Rough figures, taken from calculations and perturbed at random

{"formula": "3C-SiC", "case": "N on C's site next to O on C's site", "xc": "approximate HSE06", "+3/+2 transition level relative to the CBM (downward) [eV]": 1.23}
{"formula": "monoclinic HfO2", "sg": "P21/c", "case": "Nb_Hf-Sc_Hf pair", "xc": "approximate HSE06", "transition level below conduction band (0/-1) [eV]": 1.66}